Estimates, from a fitted model

For each compound: ML-estimated band gap [electronvolts]; ML-estimated highest optical mode frequency [cm^-1]
NaCeS₂.₈₈O₀.₁₂ 2.21, 455
Gd2VNiO6 1.10, 673
AgCl₀.₉F₀.₁ 3.08, 176
Ca₂SbN₃ 2.28, 749
Cmcm KSm₂Ag₃Se₅ 1.69, 198
Fd3̄m MgBi₂Se₄ 0.66, 213
CsGa5O8 4.47, 841
Nd₀.₉La₀.₁CoO₃ 0.94, 674
AlSbO₃ 3.81, 790
Bi₀.₇₅Sb₀.₂₅I₃ 1.75, 166
HoFe₀.₇P₀.₃O₃ 2.48, 903
Fm3̄m Cs₂AgBiI₄.₉Br₁.₁ 1.97, 155
SmErW₂O₉ 3.94, 911
Li₀.₄Cs₀.₆F 9.85, 334
SrCoOF 1.62, 491
Rb5Hg2I4Br5 3.10, 179
SrAlB₃O₇ 7.62, 1263
Sr3S4 2.61, 359
Rb₂MnH₉ 3.54, 1960
ZnFeTe₂ 1.05, 222
Cs2Cd3S4 3.18, 315
Si₀.₂C₀.₈ 3.55, 1214
P4₂/mnm PbO₁.₇S₀.₃ 3.40, 1016
B₀.₃Ga₀.₃As₀.₇P₀.₇ 1.14, 664
K₂LiGaP₂ 1.88, 414
Rb₂SeBr₁.₃Cl₄.₇ 2.43, 300
Zr₂KNaSe₅ 1.53, 275
Na₀.₇₅Al₀.₀₄Rh₀.₉₆O₂ 1.53, 593
P2₁/c Sn₂CuBr 1.12, 189
Y2Ni0.99Co0.01MnO6 1.64, 645
Cd₀.₈Ca₀.₂Te 1.77, 199
F4̄3m Hg₄CdGaAlTe₈ 0.89, 314